Machine-learning estimates, not calculations

At the ML-estimated HSE06 level, substitutional Re on the Hf site immediately neighbouring substitutional Lu on the Hf site in baddeleyite-type HfO2 shows a binding energy (attraction positive) for Lu_Hf(-1) + Re_Hf(+2) → Lu_Hf–Re_Hf(+1) of 0.54 eV.

According to ML-predicted HSE06, a nearest-neighbor pair of a Li_i interstitial and substitutional phosphorus on the silicon sublattice in zircon, ZrSiO4 has an energy released by the reaction P_Si(-1) + Li_i(+1) → P_Si–Li_i(0) of 1.21 eV.

At the surrogate HSE06 level, the first-neighbour pair formed by one Pd atom in place of a host Si atom and a single Te atom replacing Si in silicon shows a complex binding energy with E_F at mid-gap of 1.17 eV.

At the ML-predicted HSE06 level, the first-neighbour pair formed by the O-on-N substitution and I substituting for N in Si2N2O [Cmc21] (remark: shallow levels aren't counted) shows a transition level below conduction band (-1/-3) of 0.4 eV.

According to ML-estimated HSE06, Y at a site normally held by Ga paired with Hf substituting for Ga at nearest-neighbour distance in beta-Ga2O3 [C2/m] has a binding energy (positive if they attract) (Hf_Ga(+1) + Y_Ga(0) → Hf_Ga–Y_Ga(+1)) of 0.07 eV.

At the surrogate HSE06 level, substitutional boron on the carbon sublattice next to a chromium interstitial in 4H-SiC shows a binding energy for all-neutral constituents of 2.96 eV.

According to surrogate HSE06, a vacant O site as a nearest neighbour of the Hf_In substitutional defect in bixbyite In2O3 has a fixed-charge binding energy (q = +3) of -0.94 eV.

At the estimated r2SCAN level, interstitially diffusing Mn in the +1 charge state in Cu2O [Pn-3m] (cuprite) shows a migration barrier of 0.55 eV.